These calculated values have been blurred a little, so none is exact.

Within approximate r2SCAN meta-GGA, the energy of the lowest-lying structure found with net charge 0 and pair distance 4.51 Å, referenced to the closest pair for the (v$_{\mathrm{F}}$ + Na$_{\mathrm{Ca}}$) complex in CaF$_2$ (No. 225) comes to about 0.34 eV.
Note on In on Ga's site next to interstitial Ga in beta-Ga2O3 (C2/m): metastable charge-state transition level (2+/1+) under the CBM with approximate HSE06 hybrid DFT is 0.77 eV.
The predicted interfacial work of separation for YCuO$_2$(11$\bar{2}$2) (P6$_3$/mmc) with a MgH$_2$(110) (P4$_2$/mnm) overlayer, using approximate r2SCAN+rVV10, is about 1.17 J/m2.
As for β-AlGaO$_3$/β-Al$_{0.5}$In$_{0.25}$Ga$_{1.25}$O$_3$, coherently strained to (010)-oriented β-AlGaO$_3$ (remark: this method failed a lab check: barrier for holes), the band offset VBM(β-AlGaO$_3$) − VBM(β-Al$_{0.5}$In$_{0.25}$Ga$_{1.25}$O$_3$) with approximate dielectric-dependent hybrid with spin–orbit coupling comes out at -0.26 eV.
With approximate HSE06 hybrid DFT, the pairing energy (n-type limit, E$_F$ = E$_c$, positive if bound) for the (Sn$_{\mathrm{Hf}}$ + Nb$_{\mathrm{Hf}}$) complex in monoclinic HfO$_2$ (No. 14) is -0.26 eV.
